Within ML-r2SCAN meta-GGA, YNi₃Al₉ (space group R32, No. 155) is found to have an electron-phonon resistivity at 300 K of 12.0 μΩ·cm.